ML estimates.

We ran ML-r2SCAN+U+rVV10 on the Ba(OH)$_{2}$(0001) surface in P-3m1, #164 (from the bulk band edges) and found that its ionization potential (IP) is 4.96 eV.

We ran ML-r²SCAN on the KZn4(BO3)3(10-1) surface in P2/c (from the bulk band edges) and found that its ionization potential (IP) is 6.50 eV.

When the Al$_{2}$VSi$_{2}$O$_{8}$(10-11) surface in P-3, #147 (from the bulk band edges) is calculated with ML-r2SCAN+U, the ionization potential (IP) is 5.44 eV.

When the PbBi$_{2}$O$_{4}$(1 0 1) surface in P-4, #81 (from the bulk band edges) is calculated with ML-HSE06, the ionization potential (IP) is 5.41 eV.

When the RbSmS$_{2}$(11-20) surface in R-3m, #166 (from the bulk band edges) is calculated with ML-HSE06 (remark: 4f levels left out), the ionization potential (IP) is 5.20 eV.

We ran ML-HSE06 on the Ba$_{3}$Al$_{3}$As$_{5}$(10-11) surface in R-3c, #167 (from the bulk band edges) and found that its ionization potential (IP) is 4.14 eV.

When the Rb2Sc2US6(20-1) surface in C2/m (from the bulk band edges) is calculated with ML-r2SCAN+rVV10, the ionization potential (IP) is 3.63 eV.

We ran ML-r²SCAN on the (100) surface of Na6La3Pa2Sn3S16 in P21 (from the bulk band edges) and found that its ionization potential (IP) is 4.19 eV.

We ran ML-HSE06 on the InAsSe$_{3}$(1 5 0) surface in Cmc2$_{1}$, #36 (from the bulk band edges) and found that its ionization potential (IP) is 5.73 eV.

When the (001) surface of CaMnSbN3F10 in P4/nmm (from the bulk band edges) is calculated with ML-HSE06, the ionization potential (IP) is 9.00 eV.

We ran ML-HSE06 on the Ga$_{2}$As$_{2}$Si$_{5}$(10-13) surface in P-3m1, #164 (from the bulk band edges) and found that its ionization potential (IP) is 5.02 eV.

When the Rb$_{5}$GeN$_{3}$(2 0 1) surface in Pnma, #62 (from the bulk band edges) is calculated with ML-r2SCAN+rVV10, the ionization potential (IP) is 1.78 eV.

When the Ba$_{6}$PtMo$_{2}$O$_{12}$Cl$_{2}$(10-10) surface in P-3m1, #164 (from the bulk band edges) is calculated with ML-HSE06, the ionization potential (IP) is 4.32 eV.

We ran ML-HSE06 on the (100) surface of Li6CoMn3O10 in P1 (from the bulk band edges) and found that its ionization potential (IP) is 5.56 eV.

When the (011) surface of MgSiO3 in C2 (from the bulk band edges) is calculated with ML-r²SCAN, the ionization potential (IP) is 8.05 eV.

When the Li$_{2}$CuSiO$_{4}$(1 1 0) surface in Pmn2$_{1}$, #31 (from the bulk band edges) is calculated with ML-r2SCAN+U, the ionization potential (IP) is 5.35 eV.

When the Pb$_{2}$CaO$_{2}$Br$_{2}$(0 0 1) surface in C2/m, #12 (from the bulk band edges) is calculated with ML-HSE06, the ionization potential (IP) is 6.36 eV.

We ran ML-r2SCAN+rVV10 on the ordered InSe$_{0.5}$S$_{0.5}$(0 1 0) surface in Pmn2$_{1}$, #31 (from the bulk band edges) and found that its ionization potential (IP) is 5.95 eV.

When the Sr$_{2}$CoSbO$_{6}$(1 1 1) surface in P2$_{1}$/c, #14 (from the bulk band edges) is calculated with ML-HSE06, the ionization potential (IP) is 7.31 eV.

We ran ML-r²SCAN on the NaVWO$_{6}$(1 1 -1) surface in Cm, #8 (from the bulk band edges) and found that its ionization potential (IP) is 8.14 eV.

We ran ML-r²SCAN on the (112) surface of MgSrS2 in P-4m2 (from the bulk band edges) and found that its ionization potential (IP) is 5.34 eV.

We ran ML-r²SCAN on the Ba$_{2}$P$_{2}$RuO$_{9}$(0 0 1) surface in P-1, #2 (from the bulk band edges) and found that its ionization potential (IP) is 4.95 eV.

We ran ML-r2SCAN+rVV10 on the C$_{8}$H$_{6}$Br$_{2}$I$_{2}$HgN$_{4}$(1 0 0) surface in P2$_{1}$/c, #14 (from the bulk band edges) and found that its ionization potential (IP) is 6.11 eV.

We ran ML-HSE06 on the FeMoO4Br(001) surface in P-1 (from the bulk band edges) and found that its ionization potential (IP) is 8.07 eV.